Machine-learning estimates, not calculations

[estimated r2SCAN] SiC (P6₃mc), diffusion of carbon-site niobium via carbon vacancies, 4H, q=0: migration barrier = 5.09 eV
[ML-estimated HSE06] LiTaO₃ (R3c), cobalt hopping between interstitial positions, rhombohedral, q=+1: migration barrier = 1.36 eV
[ML-r2SCAN] Pt (Fm3̄m), diffusion of platinum-site cobalt via platinum vacancies, fcc: migration barrier = 1.24 eV
[ML-predicted r2SCAN] CaF₂ (Fm3̄m), diffusion of calcium-site hafnium via calcium vacancies, fluorite-type, q=-2: migration barrier = 2.53 eV
[ML-predicted r2SCAN] YOF (R-3m), Pt migration by the interstitial mechanism, rhombohedral, charge 0: migration barrier = 1.41 eV
[surrogate r2SCAN] C (Fd3̄m), iron hopping between interstitial positions, diamond-cubic, q=+2: migration barrier = 2.24 eV
[surrogate r2SCAN] YF₃ (Pnma), iron hopping between interstitial positions, orthorhombic, q=+1: migration barrier = 0.92 eV
[ML-estimated r2SCAN] W (Im3̄m), diffusion of tungsten-site germanium via tungsten vacancies, bcc: migration barrier = 2.19 eV